Crystal, Symmetry, Method, Incompressibility [GPa]
K2BaCeBe8P8, Cc, ML-r2SCAN, 63
Sc6VFe5Ge6Ir2Rh10, P-3m1, ML-r2SCAN, 183
Hf7O11N2, P1, ML-r2SCAN, 217
Y3Mg2Au3Sn, Amm2, ML-r2SCAN, 83
ScSbS4, P-421m, ML-r2SCAN, 47.9
Zr2Pd3Mg, P4mm, ML-r2SCAN, 131
Zn2Te3O8, C2/c, ML-r2SCAN, 48.0
Rb2NaYF6, Fdd2, ML-r2SCAN, 35.5